The numbers that follow are not calculations or measurements: all are machine-learned estimates of what the specified method would give. Some random noise has been added.

Applied to a single PZnV defect in germanium (remark: all defects neutral), ML-estimated HSE06 gives the cumulative binding energy as 2.5 eV.
Our ML-estimated HSE06 estimate of the pair binding energy (neutral charge states, negative if unbound) for the nearest-neighbour pair of an interstitial W atom and one N atom in an interstitial position in Si (Fd-3m) is 1.6 eV.
Entry for a defect pair in SrTiO3 (I4/mcm) with Fe substituting for Ti next to a single C interstitial: ML-estimated HSE06 binding energy (drop in energy from two distant neutral defects to one neutral pair) = about 2.1 eV.
In the ML-estimated r2SCAN description of an interface holding C at an areal density of 4.2 nm^-2 between Al3Sc(111) and AlF3(01-12) (rhombohedral trifluoride structure) (remark: not checked against measurements), the interfacial work of separation is 0.8 J/m2.
